Surrogate-model predictions

When Na on Hf's site next to Na on Hf's site in HfO2 (Pca21) is calculated with ML-predicted HSE06 hybrid DFT, the complex binding energy ((Na_Hf-Na_Hf)• formed from Na_Hf× + Na_Hf•, > 0 is attractive) is 1.15 eV. When a defect pair of Mg on the Al site and interstitial Cl in alpha-alumina is calculated with ML-predicted HSE06 hybrid DFT, the complex binding energy ((Mg_Al-Cl_i)• formed from Mg_Al× + Cl_i•, > 0 is attractive) is 1.13 eV. We ran ML-predicted HSE06 hybrid DFT on a defect pair of a substitutional Bi atom and interstitial Na in silicon-I and found that its complex binding energy ((Bi_Si-Na_i)× formed from Bi_Si× + Na_i• + e⁻, > 0 is attractive) is 0.18 eV. When a defect pair of Re on the Ga site and interstitial H in wurtzite gallium nitride (P6_3mc, hexagonal) is calculated with estimated HSE06 hybrid DFT, the complex binding energy (E_F at the CBM, > 0 is attractive) is 0.81 eV.